1. Mn2Tl3Cr12NiS24 (space group Cc): ML-r2SCAN and PBEsol+U maximum effective transverse piezoelectric stress constant of a clamped thin film 0.211 C/m2
2. NbPtI (space group R3m): ML-r2SCAN+rVV10 and HSE06 maximum effective transverse piezoelectric stress constant of a clamped thin film 0.252 C/m2
3. OsGe4P4 (space group P1): ML-r2SCAN meta-GGA maximum effective transverse piezoelectric stress constant of a clamped thin film 0.212 C/m2
4. YMoO3 (space group P63cm): ML-r2SCAN+U and HSE06 maximum effective transverse piezoelectric stress constant of a clamped thin film 0.164 C/m2
5. Ga3Al2As3Se3 (space group P1): ML-r2SCAN meta-GGA maximum effective transverse piezoelectric stress constant of a clamped thin film 0.179 C/m2
6. Cd14SnTe16 (space group P-42m): ML-r2SCAN+rVV10 and r2SCAN maximum effective transverse piezoelectric stress constant of a clamped thin film 0.121 C/m2
7. CuTlGeTe4 (space group I-4): ML-r2SCAN+rVV10 and r2SCAN maximum effective transverse piezoelectric stress constant of a clamped thin film 0.287 C/m2
8. K2Y2SiS6 (space group Cc): ML-r2SCAN meta-GGA maximum effective transverse piezoelectric stress constant of a clamped thin film 0.266 C/m2
9. HgCoTi(PO4)3 (space group R3c): ML-r2SCAN+U and HSE06 maximum effective transverse piezoelectric stress constant of a clamped thin film 0.197 C/m2
10. ordered GeTe0.875Se0.125 (space group R3m): ML-r2SCAN+rVV10 and r2SCAN maximum effective transverse piezoelectric stress constant of a clamped thin film 3.28 C/m2
11. ZnGa2Se2S2 (space group C2): ML-r2SCAN meta-GGA maximum effective transverse piezoelectric stress constant of a clamped thin film 0.113 C/m2
12. K3RbGe4Cl4O24 (space group P312): ML-r2SCAN meta-GGA maximum effective transverse piezoelectric stress constant of a clamped thin film 0.083 C/m2
13. Sc2Al28Te21Se24 (space group R3m): ML-r2SCAN+rVV10 and r2SCAN maximum effective transverse piezoelectric stress constant of a clamped thin film 0.102 C/m2
14. Zn2GaSbO6 (space group R3): ML-r2SCAN meta-GGA maximum effective transverse piezoelectric stress constant of a clamped thin film 0.54 C/m2
15. Be3Mn4Si3O12Se (space group P-43n): ML-r2SCAN+U and HSE06 maximum effective transverse piezoelectric stress constant of a clamped thin film 0.190 C/m2
16. BaAl2GeS6 (space group P1): ML-r2SCAN meta-GGA maximum effective transverse piezoelectric stress constant of a clamped thin film 0.51 C/m2
17. CuInSeS (space group I212121): ML-r2SCAN meta-GGA maximum effective transverse piezoelectric stress constant of a clamped thin film 0.163 C/m2
18. Mn2ZnS3 (space group Imm2): ML-r2SCAN meta-GGA maximum effective transverse piezoelectric stress constant of a clamped thin film 0.179 C/m2
19. LaInSrS4 (space group P21): ML-r2SCAN+rVV10 and r2SCAN maximum effective transverse piezoelectric stress constant of a clamped thin film 0.54 C/m2
20. TbNiO2F (space group P4mm): ML-r2SCAN meta-GGA maximum effective transverse piezoelectric stress constant of a clamped thin film 0.81 C/m2
21. Hf3Pt3Sb4 (space group C222): ML-r2SCAN meta-GGA maximum effective transverse piezoelectric stress constant of a clamped thin film 0.38 C/m2
22. CuAlBPN4 (space group I-4): ML-r2SCAN meta-GGA maximum effective transverse piezoelectric stress constant of a clamped thin film 0.49 C/m2
23. RbSnP (space group P63mc): ML-r2SCAN+rVV10 and r2SCAN maximum effective transverse piezoelectric stress constant of a clamped thin film 0.131 C/m2
24. ordered Hg0.125Mg0.875Te (space group F-43m): ML-r2SCAN+rVV10 and r2SCAN maximum effective transverse piezoelectric stress constant of a clamped thin film 0.153 C/m2
25. Ac3MnGaS7 (space group P63): ML-r2SCAN and HSE06 maximum effective transverse piezoelectric stress constant of a clamped thin film 1.23 C/m2
26. MgHgAs5C (space group R3c): ML-r2SCAN meta-GGA maximum effective transverse piezoelectric stress constant of a clamped thin film 0.187 C/m2
27. La3MnGaTe7 (space group P63): ML-r2SCAN and HSE06 maximum effective transverse piezoelectric stress constant of a clamped thin film 1.09 C/m2
28. CuCdFeSe3 (space group Cm): ML-r2SCAN meta-GGA maximum effective transverse piezoelectric stress constant of a clamped thin film 0.188 C/m2
29. BaSrS2O8 (space group I-4m2): ML-r2SCAN meta-GGA maximum effective transverse piezoelectric stress constant of a clamped thin film 0.084 C/m2
30. CsGeClO6 (space group P312): ML-r2SCAN meta-GGA maximum effective transverse piezoelectric stress constant of a clamped thin film 0.063 C/m2
31. Li2SiTe3 (space group Cc): ML-r2SCAN meta-GGA maximum effective transverse piezoelectric stress constant of a clamped thin film 0.131 C/m2
32. Ag2BeGeSe4 (space group I-4): ML-r2SCAN meta-GGA maximum effective transverse piezoelectric stress constant of a clamped thin film 0.329 C/m2